Machine-learning estimates for known or invented materials (not first-principles results)

| crystal | symmetry | functional | Pugh's ratio B/G |
|---|---|---|---|
| orthorhombic In3PdRu2 | Cmmm | ML-r2SCAN meta-GGA | 2.21 |
| orthorhombic La2NiPb4Zn | Amm2 | ML-r2SCAN meta-GGA | 2.30 |
| cubic Au2Sn | Pa-3 | ML-r2SCAN meta-GGA | 5.77 |
| C10H12I4N2Pb | P21/c | ML-r2SCAN+rVV10 | 2.92 |
| tetragonal Cr5GeS2 | I4/mmm | ML-r2SCAN+rVV10 | 1.155 |
| cubic Be10Co15N4P6 | F-43m | ML-r2SCAN meta-GGA | 1.81 |
| orthorhombic BiMo2O7 | Pca2_1 | ML-r2SCAN meta-GGA | 1.82 |
| TiNbSe | P4/nmm | ML-r2SCAN+rVV10 | 1.52 |
| La2In3Sn3 | R-3m | ML-r2SCAN meta-GGA | 2.26 |
| orthorhombic Ga3Mn2Nb3 | Pmmm | ML-r2SCAN meta-GGA | 2.17 |
| triclinic Ag3Bi2Nb4O23W3 | P1 | ML-r2SCAN meta-GGA | 2.05 |
| tetragonal In2SrY2 | P4/mbm | ML-r2SCAN meta-GGA | 1.78 |
| La2AsPdSn4 | Amm2 | ML-r2SCAN meta-GGA | 2.54 |
| YGaO3 | C2/c | ML-r2SCAN meta-GGA | 2.68 |
| tetragonal Cd4P3Rb | P4/mmm | ML-r2SCAN meta-GGA | 1.81 |
| YMn3Al9 | R32 | ML-r2SCAN meta-GGA | 1.206 |
| LaSCl | P4/nmm | ML-r2SCAN meta-GGA | 2.20 |
| hexagonal GaGe3Zr5 | P6_3/mcm | ML-r2SCAN meta-GGA | 1.53 |
| rhombohedral Ag4Ni23PtTa21 | R3m | ML-r2SCAN meta-GGA | 2.62 |
| AlPt3 | R-3m | ML-r2SCAN meta-GGA | 2.83 |
| tetragonal BiPb3Te4 | I4/mmm | ML-r2SCAN+rVV10 | 3.14 |
| Ba8Mg3Al2Pd6Au9 | F-43m | ML-r2SCAN meta-GGA | 3.33 |
| tetragonal Cu4Hf4O2Y3 | I4/mmm | ML-r2SCAN meta-GGA | 1.98 |
| orthorhombic Hf6Ru5 | Immm | ML-r2SCAN meta-GGA | 2.04 |
| SrInGaTe2Se2 | P1 | ML-r2SCAN+rVV10 | 2.04 |
| NbW2Mo5 | P-43m | ML-r2SCAN meta-GGA | 2.29 |
| tetragonal PdTa6Zn | I4/mmm | ML-r2SCAN meta-GGA | 3.24 |
| trigonal N9Sc8Th | P-3m1 | ML-r2SCAN meta-GGA | 1.48 |
| orthorhombic N4TaTi3 | Ama2 | ML-r2SCAN meta-GGA | 1.59 |
| triclinic Al2CoNi9 | P-1 | ML-r2SCAN meta-GGA | 2.09 |
| monoclinic C20H20Br4I2N4 | Pm | ML-r2SCAN+rVV10 | 2.32 |
| tetragonal ordered Ga0.5Al0.5Sb | I-42d | ML-r2SCAN+rVV10 | 1.72 |